{"compound": "Hf2ZrTiBrO6", "space_group": "P1", "method": "ML-r2SCAN+U+rVV10 and HSE06", "band strength A of the most intense IR absorption [km/mol]": 1610}
{"compound": "PuCs2I6", "space_group": "P-3m1", "method": "ML-r2SCAN+rVV10 and HSE06", "band strength A of the most intense IR absorption [km/mol]": 287}
{"compound": "V2F3", "space_group": "C2/c", "method": "ML-PBEsol+U", "band strength A of the most intense IR absorption [km/mol]": 336}
{"compound": "V5C2S6O30", "space_group": "C2/c", "method": "ML-r2SCAN+U and HSE06", "band strength A of the most intense IR absorption [km/mol]": 6695}
{"compound": "Cu3Ga2S6O18", "space_group": "R3m", "method": "ML-r2SCAN and HSE06", "band strength A of the most intense IR absorption [km/mol]": 3575}
{"compound": "CrZnF5", "space_group": "P21/c", "method": "ML-r2SCAN+U and HSE06", "band strength A of the most intense IR absorption [km/mol]": 532}
{"compound": "Lu2CO5", "space_group": "C2/c", "method": "ML-DFT-r2SCAN", "band strength A of the most intense IR absorption [km/mol]": 1488}
{"compound": "C27H27NO4", "space_group": "P1", "method": "ML-DFT-r2SCAN", "band strength A of the most intense IR absorption [km/mol]": 1512}